Neural-network predictions for known or invented materials:

Within ML-r²SCAN+D3, a-Ge–Si–Sb–S (33 at.% Ge, 9 at.% Si, 10 at.% Sb and 48 at.% S) (remark: a learned potential made the glass) is found to have a formation energy per atom (ΔE_f) of -0.24 eV/atom. Within ML-r²SCAN+D3, a-Si–Se–S (9 at.% Si, 8 at.% Se and 83 at.% S) (remark: a learned potential made the glass) is found to have a formation energy per atom (ΔE_f) of -0.13 eV/atom.